Calculated results with some random noise added

HfZrO4 (Pc), F on O's site next to a vacancy of O, an ordered alloy / approximate HSE06 / transition level above valence band (+3/+2) 3.23 eV
o-hafnium oxide (Pca2_1), substitutional tantalum impurity at the hafnium site adjacent to a substitutional carbon impurity at the oxygen site / approximate HSE06 / transition level above valence band (-1/-3) 5.14 eV